Machine-learning estimates, not calculations

We ran estimated hybrid DFT (HSE06) on the C-Si pair (C_{Si}–Si_{i}) in α-quartz silica (P3221, trigonal) and found that its binding energy (positive if they attract) (Fermi level at the valence band's top) is 1.56 eV.
When the C-Si pair (CTi–SiO) in anatase titanium dioxide (I41/amd, tetragonal) is calculated with ML-predicted hybrid DFT (HSE06) (remark: shallow levels aren't counted), the transition level above valence band (+2/0) is 3.19 eV.
We ran estimated hybrid DFT (HSE06) on S on O's site next to interstitial H in HfO2 (Pca21) and found that its binding energy (positive if they attract) (between neutral defects) is 0.26 eV.
When the C-N pair (C_{Se}–N_{i}) in 2H-tungsten diselenide (P63/mmc, hexagonal) is calculated with surrogate hybrid DFT (HSE06) (remark: shallow levels aren't counted), the transition level below conduction band (0/-1) is 0.28 eV.
We ran surrogate hybrid DFT (HSE06) on the W-C pair (W_{La}–C_{i}) in A-type lanthanum oxide (remark: shallow levels aren't counted) and found that its transition level above valence band (+2/+1) is 2.84 eV.
We ran surrogate hybrid DFT (HSE06) on the Ge-C pair (Ge_{Ga}–C_{i}) in gallium nitride (remark: shallow levels aren't counted) and found that its transition level above valence band (+1/0) is 2.32 eV.
When migration of the Pt interstitial in aluminum nitride (charge state +1) is calculated with surrogate DFT (r2SCAN), the migration barrier is 1.1 eV.
When interstitial Be next to interstitial Na in zinc-blende GaP (F-43m) is calculated with estimated hybrid DFT (HSE06) (remark: shallow levels aren't counted), the transition level above valence band (+3/+1) is 0.75 eV.